Estimates, from a fitted model

Columns: ML-estimated bulk modulus [gigapascals]; ML-estimated volume per atom [Å³]
Ho6As2Ru (P-62m, no. 189) is 74, 24.2
Sc3NbN4 is 241, 10.92
SbSe is 39.8, 27.4
Sb6Te is 38.6, 30.9
Rb2Sr(PdO3)2 is 60, 16.41
EuO3Sm is 143, 14.67
CsCa0.18Mg0.82F3 is 45.5, 16.74
Zn(KO)2 is 48.4, 17.80
Na(FeGe3)4 is 103, 16.30
MgSi(OH)6 is 54, 8.19
YO4 is 96, 12.49
CdSi2NiO6 is 134, 10.95
Sr3Ni1.84Ga0.16S7 (I4/mmm, no. 139) is 52, 22.0
Si0.9GeP0.1 is 80, 21.4
Mg0.962Al0.096Fe0.002Ge0.94O2.989 is 168, 10.39
SrRhAl3 (I4mm, no. 107) is 76, 19.91
ZrMn2O4 is 146, 12.04
La9FeTe6S2 is 65, 30.4
NaF2 is 31.0, 12.47
BeCl0.04F1.96 is 19.1, 11.69
CuNiOPt is 178, 11.65
SrSm2Ga2O7 is 159, 12.46
TiCr0.3H1.2 is 137, 9.33
Cd3Fe2S5 is 58, 22.2